Estimates for ideal, clean interfaces

surrogate r2SCAN+rVV10 predicts that P4/mmm TiAl(001)/Ccce AuSn4(010) has an interface separation energy of 3.52 J/m^2.

surrogate r2SCAN+rVV10 predicts that P-62m TaN(10-10)/Cmcm NiB(110) has an interface separation energy of 4.19 J/m^2.

surrogate r2SCAN+rVV10 predicts that Pnma Ru4Si3(001) on Fm-3m Pt(100) has an interface separation energy of 4.41 J/m^2.

surrogate r2SCAN+rVV10 predicts that Fm-3m HfN(100)/Pmmn CuTe(001) has an interface separation energy of 1.43 J/m^2.

surrogate r2SCAN+rVV10 predicts that Ibam Ba2ZnAs2(010) on Fm-3m CdO(100) has an interface separation energy of 0.81 J/m^2.

surrogate r2SCAN+rVV10 predicts that Pm-3m TiRu(110)/Fm-3m K2Pt(110) (remark: this method failed a lab check: work of separation) has an interface separation energy of 1.8 J/m^2.

surrogate r2SCAN+rVV10 gives P-3m1 CaMg2Bi2(0001)/P-3m1 HfSe2(0001) an interface separation energy of 0.39 J/m^2.

surrogate r2SCAN+rVV10 gives I4_1md NbP(103)/P2_1/m TaS3(10-1) an interface separation energy of 0.56 J/m^2.

surrogate r2SCAN+rVV10 gives V(110) on a PbO(001) (litharge type) substrate (remark: this method failed a lab check: a work of adhesion's change between two substrates) a work of interfacial separation per unit area of 0.88 J/m^2.

surrogate r2SCAN+rVV10 gives R-3m Sb(0001) on Fm-3m NaF(100) (remark: this method failed a lab check: work of separation) an interface separation energy of 0.22 J/m^2.

surrogate r2SCAN+rVV10 predicts that P6_3/mmc Ho(0001)/Cmcm ZrSi(010) has an interface separation energy of 2.87 J/m^2.

surrogate r2SCAN+rVV10 predicts that I4_1/amd TbPO4(110)/Pmc2_1 ScAlN2(100) [wurtzite (11-20)] has an interface separation energy of 1.41 J/m^2.